Estimates for ideal, clean interfaces

Pbam Ca2SnO4(010) on C2/c SnNb2O6(100)
functional: ML-estimated r2SCAN+rVV10
ideal work of separation (W_sep): 1.28 J/m²

Fm-3m ZrO2(111) on P4/nmm BaHCl(001)
functional: ML-estimated r2SCAN+rVV10
ideal work of separation (W_sep): 0.52 J/m²

hexagonal BeO(10-10) with an orthorhombic MoGe2(100) overlayer
functional: ML-estimated r2SCAN+rVV10
remark: this method failed a lab check: work of separation
ideal work of separation (W_sep): 0.48 J/m²

monoclinic SrGeO3(11-1) with an orthorhombic PdGe(011) overlayer
functional: ML-estimated r2SCAN+rVV10
remark: this method failed a lab check: work of separation
ideal work of separation (W_sep): 0.63 J/m²

monoclinic ZrO2(11-1) with a cubic Nb(100) overlayer
functional: ML-estimated r2SCAN+rVV10
remark: this method failed a lab check: work of separation
ideal work of separation (W_sep): 2.34 J/m²

orthorhombic YCrO3(100) with a cubic PrPt2(110) overlayer
functional: ML-estimated r2SCAN+rVV10
remark: this method failed a lab check: work of separation
ideal work of separation (W_sep): 2.52 J/m²

tetragonal HfH2(112) with a cubic NbC(100) overlayer
functional: ML-estimated r2SCAN+rVV10
ideal work of separation (W_sep): 2.93 J/m²

cubic LuPd(111) with an orthorhombic Cu2GeTe3(010) overlayer
functional: ML-estimated r2SCAN+rVV10
ideal work of separation (W_sep): 2.12 J/m²

monoclinic ZrSe3(001) with a cubic LaAlO3(110) overlayer
functional: ML-estimated r2SCAN+rVV10
ideal work of separation (W_sep): 0.47 J/m²

TiN(001) in contact with KCl(001)
functional: ML-estimated r2SCAN+rVV10
remark: this method failed a lab check: a work of adhesion's change between two substrates
separation work: 0.34 J/m²

Fm-3m SrTe(100) on Fm-3m Xe(110)
functional: ML-estimated r2SCAN+rVV10
ideal work of separation (W_sep): 0.12 J/m²

I4/mcm Ni2B(211) on Fm-3m VN(100)
functional: ML-estimated r2SCAN+rVV10
ideal work of separation (W_sep): 2.44 J/m²

tetragonal Ba2ZrS4(001) with a cubic C(110) overlayer
functional: ML-estimated r2SCAN+rVV10
ideal work of separation (W_sep): 0.96 J/m²

orthorhombic Li2PdO2(001) with a hexagonal GaS(0001) overlayer
functional: ML-estimated r2SCAN+rVV10
ideal work of separation (W_sep): 0.27 J/m²

orthorhombic TiGe2(111) with an orthorhombic PtSi(101) overlayer
functional: ML-estimated r2SCAN+rVV10
ideal work of separation (W_sep): 2.14 J/m²

cubic LiI(111) with an orthorhombic TiSi(001) overlayer
functional: ML-estimated r2SCAN+rVV10
remark: this method failed a lab check: work of separation
ideal work of separation (W_sep): 0.63 J/m²

P-6m2 TaN(10-11) on R-3 SbI3(10-11)
functional: ML-estimated r2SCAN+rVV10
remark: this method failed a lab check: work of separation
ideal work of separation (W_sep): 2.4 J/m²

hexagonal Nb5N6(10-10) with a cubic Nb3Au(100) overlayer
functional: ML-estimated r2SCAN+rVV10
ideal work of separation (W_sep): 4.81 J/m²

Fd-3m LaPt2(100) on Fm-3m Rh(110)
functional: ML-estimated r2SCAN+rVV10
ideal work of separation (W_sep): 3.81 J/m²

P42/mnm RuO2(110) on Fm-3m CoSi2(110)
functional: ML-estimated r2SCAN+rVV10
ideal work of separation (W_sep): 2.82 J/m²

Pm-3m NiAl(110) on Cmcm HfTe5(010)
functional: ML-estimated r2SCAN+rVV10
ideal work of separation (W_sep): 0.66 J/m²

cubic K2S(110) with an orthorhombic CaCl2(010) overlayer
functional: ML-estimated r2SCAN+rVV10
ideal work of separation (W_sep): 0.56 J/m²

cubic Cu(100) with an orthorhombic Zr2Se(100) overlayer
functional: ML-estimated r2SCAN+rVV10
ideal work of separation (W_sep): 2 J/m²

tetragonal SnO2(100) with a monoclinic As2Te3(201) overlayer
functional: ML-estimated r2SCAN+rVV10
ideal work of separation (W_sep): 0.32 J/m²